Formula  Symmetry  System  Functional  Remark  Formation energy with Fermi level in mid gap [eV]
BaNd2Sc2O7  P42/mnm  interstitial Cl, in the growth that favours it most  ML-r2SCAN with HSE06 band edges  further charges may be stable  3.07
W$_2$BaTeO$_9$  P2$_1$  iodine replacing tellurium, under the most favorable growth conditions for the defect  ML-r2SCAN with HSE06 band edges  further charges may be stable  0.72
Hf$_2$ON$_2$  I4/mmm  niobium replacing hafnium, under the most favorable growth conditions for the defect  ML-r2SCAN with HSE06 band edges  further charges may be stable  0.89
VGd$_2$O$_2$Se$_2$  R-3m  selenium-site vacancy, under the most favorable growth conditions for the defect  ML-r2SCAN with HSE06 band edges  further charges may be stable  1.75